Predictions of a model fitted to DFT for real and hypothetical materials (not first-principles results).

monoclinic AlTiTe3F (Pm, monoclinic) by ML-r2SCAN+D4 -> estimated band gap 0.00 eV
orthorhombic ZnGa2TiO6 (Pna21, orthorhombic) by ML-r2SCANh -> estimated band gap 4.42 eV
Y5Sc4In4 (I4/m) by ML-DFT-r2SCAN -> estimated band gap 0.00 eV
ZrGa2Al3 (C2/c) by ML-DFT-r2SCAN -> estimated band gap 0.00 eV
orthorhombic silicon sesquitelluride (Cmm2, orthorhombic) by ML-r2SCAN+rVV10 -> estimated band gap 1.46 eV
orthorhombic InVO3 (Pnma, orthorhombic) by ML-r2SCAN+U -> estimated band gap 0.83 eV
monoclinic Cu2Si3Ge3TeAs2S9 (C2/c, monoclinic) by ML-DFT-r2SCAN -> estimated band gap 1.26 eV
orthorhombic K4Au2BiSb (Amm2, orthorhombic) by ML-r2SCAN+rVV10 -> estimated band gap 1.26 eV